Predictions of a model fitted to DFT for possibly hypothetical materials

crystal & space group & case & theory & remark & result \\
\hline
Rb₂SnH₆ (rubidium tin hydride) & #225 & (311) surface plane & ML-DFT-r2SCAN & - & ionisation energy 4.49 eV \\
Ca₂CoTeO₆ & #14 & - & ML-DFT-r2SCAN & - & modulus of rigidity (G) 68 GPa \\
FeAg₆TeMo₃O₁₈ & #7 & - & ML-DFT-r2SCAN & - & ΔHf -1.22 eV atom⁻¹ \\
molybdenum & - & zinc dissolved at low concentration & ML-DFT-r2SCAN & - & impurity solution energy relative to its pure element 0.47 eV \\
Cs₄Sn₄AuTl₆In₅ & #2 & - & ML-r2SCAN+rVV10 & - & bulk modulus B0 23.4 GPa \\
Cs₂Ga₂OSe₃ & #2 & (001) surface plane & ML-DFT-r2SCAN & - & ionisation energy 4.52 eV \\
Ba₈AgN₂ (barium silver nitride) & #12 & (100) surface plane & ML-RPBE & - & O adsorption energy (RPBE) -2.32 eV \\
Cr3Hf5 & P4/mmm & - & ML-DFT-r2SCAN & - & modulus of rigidity (G) 58 GPa \\
NaEuSeS4 & Ama2 & (110) surface & ML-DFT-r2SCAN & - & surface energy σ 0.26 J/m^2 \\
Hf-Ti-Al-Pt compound Hf₂TiAl₁₂Pt & #65 & - & ML-DFT-r2SCAN & - & plasma energy ħω_p 3.97 eV \\
Fddd Ag2SO4(001) on P63/mmc GaS(0001) & - & - & ML-r2SCAN+rVV10 with HSE06 band edges & - & VBO (Ag₂SO₄ relative to GaS) -0.36 eV \\
Y₂N (yttrium nitride) & #162 & - & ML-r2SCAN, quasi-harmonic to first order & - & αV/3 at 300 K (r2SCAN) 7.8 ×10⁻⁶ K⁻¹ \\
amorphous Mo88Al8Si4 & - & - & ML-DFT-r2SCAN & a learned potential made the glass & dens. 9.20 g/cm^3 \\
Sc-Cu-In compound Sc₄Cu₃In & #166 & (011̄2) surface plane & ML-RPBE & - & O adsorption energy (RPBE) -2.87 eV \\
Sr₃In on amorphous Al₂O₃ & - & - & ML-DFT-r2SCAN & a learned potential made the glass; this method failed a lab check & EWF 3.23 eV \\
amorphous Si54Mg35Sr11 oxynitride with 22% N & - & - & ML-DFT-r2SCAN & a learned potential made the glass & predicted electronic gap counting tail states 3.43 eV \\